Surrogate-model predictions

crystal & method & remark & ideal work of separation [J/m2] \\
\hline
hexagonal Dy(10-10)/cubic KI(100) interface & estimated r2SCAN+rVV10 & this method failed a lab check: work of separation & 0.35 \\
Fm-3m Rb2O(111) on P42/mnm SnO2(100) & estimated r2SCAN+rVV10 & - & 0.71 \\
cubic V3Sb(110)/cubic CaF2(110) interface & estimated r2SCAN+rVV10 & this method failed a lab check: work of separation & 1.59 \\
hexagonal La(0001)/orthorhombic Mg2PN3(100) interface & estimated r2SCAN+rVV10 & this method failed a lab check: work of separation & 1.62 \\